Estimated by a model fitted to DFT

Calculations on F-43m InAs(110) on Pnma SnS(100) with estimated r²SCAN+rVV10 yield an ideal work of separation of 0.3 J/m^2. With estimated r²SCAN+rVV10, we obtain for InS(100) grown on SrMoO₄(001) an ideal work of separation of 0.3 J/m^2. With estimated r²SCAN+rVV10, we obtain for P21/m TiS3(001) on I41/a CaWO4(112) an ideal work of separation of 0.3 J/m^2. With estimated r²SCAN+rVV10, we obtain for Os(0001) grown on Mo₂C(010) an ideal work of separation of 5.4 J/m^2. Calculations on Cu(100) grown on BaAgSb(0001) with estimated r²SCAN+rVV10 (remark: this method failed a lab check: work of separation) yield an ideal work of separation of 0.8 J/m^2. Calculations on ZrRh₃(110) grown on AlB2-type YSi₂(101̄0) with estimated r²SCAN+rVV10 yield an ideal work of separation of 4.6 J/m^2. Calculations on Re(0001) on GaN(11−20) (wurtzite structure) with estimated r²SCAN+rVV10 (remark: this method failed its lab check) yield an ideal work of separation of 2.5 J/m^2. With estimated r²SCAN+rVV10, we obtain for PdGa(100) grown on Ta₂Si(101) an ideal work of separation of 3.2 J/m^2. Calculations on Na(111) grown on Zr₂Ni(110) with estimated r²SCAN+rVV10 yield an ideal work of separation of 1.2 J/m^2. With estimated r²SCAN+rVV10, we obtain for Pnma PtGe(101) on Cmc21 Ag5SbS4(010) (remark: this method failed a lab check: work of separation) an ideal work of separation of 1.3 J/m^2. Calculations on WTe₂(001) grown on Ir₄Si₅(101̄) with estimated r²SCAN+rVV10 yield an ideal work of separation of 1.1 J/m^2. Calculations on TaSb₂(201̄) grown on Ni₃Se₂(101̄1) with estimated r²SCAN+rVV10 yield an ideal work of separation of 0.9 J/m^2.